Rough figures, taken from calculations and perturbed at random.

The value we adopt for the approximate DFT-HSE06 E(impurity in GaP) − E(impurity in Si) of Na_i at the GaP/Si(001) heterointerface (1.69×10¹⁴ atoms/cm²) is 0.29 eV.
Our approximate r2SCAN (VASP, relaxed) estimate of the bulk-to-site segregation energy for Si0.5Ge0.5 contacted by an amorphous Ti0.33(Si,Ge)0.67 film containing aluminum on germanium site 6 (adjacent to 3 Ti, 1 Ge and 2 Si, sample 3) is -0.6 eV.
When Sb in place of N at the interface of AlN on GaN(0001) (2.85×10¹⁴ per cm²) is treated with approximate DFT-r2SCAN, the E_seg (relative to bulk GaN) is 0.0 eV.
The pair binding energy for neutral pair from neutral constituents (positive if bound) that approximate DFT-HSE06 assigns to the complex formed by a native F interstitial and O incorporated on the F sublattice (F(i)–O(F)) in fluorite calcium difluoride is about 2.1 eV.
